Approximate values from a learned model for known or invented materials (not first-principles results):

ML-r2SCAN run on Hf2NiAu3 in P4mm finished: unscreened intraband plasma energy = 3.4 eV
ML-r2SCAN run on NbZnSi in P3_212 finished: unscreened intraband plasma energy = 2.9 eV
ML-r2SCAN run on HfIn3GaGeAu5 in P4/mmm finished: unscreened intraband plasma energy = 6.1 eV
ML-r2SCAN run on CuAuSi in F-43m finished: unscreened intraband plasma energy = 9.0 eV
ML-r2SCAN run on Ba8PdBi2 in C2/m finished: unscreened intraband plasma energy = 1.3 eV
ML-r2SCAN run on La6Ag5In in Immm finished: unscreened intraband plasma energy = 3.2 eV
ML-r2SCAN run on Ti3Fe in C2/m finished: unscreened intraband plasma energy = 3.2 eV
ML-r2SCAN+rVV10 run on Ir3Br2Cu4 in C2/m finished: unscreened intraband plasma energy = 3.0 eV
ML-r2SCAN run on YPdTi2 in Cmcm finished: unscreened intraband plasma energy = 2.6 eV
ML-r2SCAN run on SrPtAu2Zn2 in P-3m1 finished: unscreened intraband plasma energy = 5.7 eV
ML-r2SCAN run on Cr2Rh9Al in P4/mmm finished: unscreened intraband plasma energy = 4.7 eV
ML-r2SCAN run on Y2Mg3Al8Zn22Cu3 in P1 finished: unscreened intraband plasma energy = 4.3 eV